CaF$_3$H (No. 64), single F ↔ Ca site swap, charge: 0 / ML-r2SCAN / ΔE for site exchange of a nearby atom pair: 5.53 eV
Eu2Rh5GaB2 (P4/mbm), Ga and Eu on each other's sites, charge: 0 / ML-r2SCAN / ΔE for site exchange of a nearby atom pair: 2.40 eV
Al$_2$Au$_7$In (No. 139), single Au ↔ Al site swap, charge: 0 / ML-r2SCAN / ΔE for site exchange of a nearby atom pair: 0.60 eV
AlGa$_2$Gd$_5$N$_{18}$Y$_{10}$ (No. 14), single Ga ↔ Y site swap, charge: 0 / ML-r2SCAN / ΔE for site exchange of a nearby atom pair: 2.65 eV
Bi$_4$CrO$_{13}$Zr$_2$ (No. 29), single Cr ↔ O site swap, charge: 0 / ML-r2SCAN / ΔE for site exchange of a nearby atom pair: 6.76 eV
CeNa$_4$O$_4$ (No. 12), single Na ↔ O site swap, charge: 0 / ML-r2SCAN / ΔE for site exchange of a nearby atom pair: 4.65 eV
La3Ni2PbO9 (R-3c), La and Pb on each other's sites, charge: 0 / ML-r²SCAN+U / ΔE for site exchange of a nearby atom pair: 2.21 eV
Cd$_2$Ge$_7$Sr$_3$ (No. 166), single Ge ↔ Cd site swap, charge: 0 / ML-r2SCAN / ΔE for site exchange of a nearby atom pair: 0.25 eV
N$_6$Th$_3$W (No. 36), single Th ↔ N site swap, charge: 0 / ML-r2SCAN / ΔE for site exchange of a nearby atom pair: 8.75 eV
Mg4Al2InAu (Pm), Al and Mg on each other's sites, charge: 0 / ML-r2SCAN / ΔE for site exchange of a nearby atom pair: 0.20 eV
GaNbO$_6$Sr$_2$ (No. 87), single Ga ↔ Nb site swap, charge: 0 / ML-r2SCAN / ΔE for site exchange of a nearby atom pair: 0.75 eV
C12H12CuN2O7S (P-1), S and O on each other's sites, charge: 0 / ML-r²SCAN+rVV10 / ΔE for site exchange of a nearby atom pair: 1.38 eV
PdPuS$_6$ (No. 12), single Pu ↔ Pd site swap, charge: 0 / ML-r²SCAN+rVV10 / ΔE for site exchange of a nearby atom pair: 1.60 eV
Fe$_3$Pt (No. 194), single Fe ↔ Pt site swap, charge: 0 / ML-r2SCAN / ΔE for site exchange of a nearby atom pair: 0.45 eV
CuSn$_8$Sr$_4$ (No. 25), single Cu ↔ Sn site swap, charge: 0 / ML-r2SCAN / ΔE for site exchange of a nearby atom pair: 0.61 eV
Ag$_4$P$_8$Si (No. 88), single Si ↔ Ag site swap, charge: 0 / ML-r²SCAN+rVV10 / ΔE for site exchange of a nearby atom pair: 2.10 eV
FeMoP (No. 11), single P ↔ Mo site swap, charge: 0 / ML-r2SCAN / ΔE for site exchange of a nearby atom pair: 3.86 eV
Fe$_2$GeSiY (No. 221), single Fe ↔ Si site swap, charge: 0 / ML-r2SCAN / ΔE for site exchange of a nearby atom pair: 2.12 eV
Ge$_2$MoS$_7$ (No. 11), single Ge ↔ Mo site swap, charge: 0 / ML-r2SCAN / ΔE for site exchange of a nearby atom pair: 2.06 eV
Ca$_3$Pt$_2$Sr$_4$ (No. 12), single Ca ↔ Pt site swap, charge: 0 / ML-r2SCAN / ΔE for site exchange of a nearby atom pair: 2.13 eV
Hf$_4$N$_5$W$_4$ (No. 115), single Hf ↔ N site swap, charge: 0 / ML-r2SCAN / ΔE for site exchange of a nearby atom pair: 8.70 eV
Sr4ZnO5 (I4), Sr and Zn on each other's sites, charge: 0 / ML-r2SCAN / ΔE for site exchange of a nearby atom pair: 0.36 eV
Cs2WO4 (Pnma), Cs and W on each other's sites, charge: 0 / ML-r2SCAN / ΔE for site exchange of a nearby atom pair: 6.16 eV
As$_2$Ca$_4$O (No. 139), single Ca ↔ As site swap, charge: 0 / ML-r²SCAN+rVV10 / ΔE for site exchange of a nearby atom pair: 7.83 eV
Al$_{13}$Mn$_3$ (No. 161), single Al ↔ Mn site swap, charge: 0 / ML-r2SCAN / ΔE for site exchange of a nearby atom pair: 0.81 eV
Au$_2$Ta (No. 63), single Au ↔ Ta site swap, charge: 0 / ML-r2SCAN / ΔE for site exchange of a nearby atom pair: 1.86 eV
AgAlO$_3$Zn (No. 4), single Al ↔ Ag site swap, charge: 0 / ML-r2SCAN / ΔE for site exchange of a nearby atom pair: 3.32 eV
CaPdTh$_2$ (No. 63), single Ca ↔ Th site swap, charge: 0 / ML-r2SCAN / ΔE for site exchange of a nearby atom pair: 0.10 eV
Li$_2$PtS$_3$ (No. 162), single Pt ↔ Li site swap, charge: 0 / ML-r2SCAN / ΔE for site exchange of a nearby atom pair: 2.10 eV
CsFe$_4$O$_{20}$Rb$_{20}$Tl$_3$Zn$_4$ (No. 2), single Fe ↔ Cs site swap, charge: 0 / ML-r2SCAN / ΔE for site exchange of a nearby atom pair: 2.69 eV
Cr2WO6 (Pca21), Cr and W on each other's sites, charge: 0 / ML-r2SCAN / ΔE for site exchange of a nearby atom pair: 1.75 eV
K$_3$S$_6$ScY$_2$ (No. 12), single Y ↔ S site swap, charge: 0 / ML-r2SCAN / ΔE for site exchange of a nearby atom pair: 8.67 eV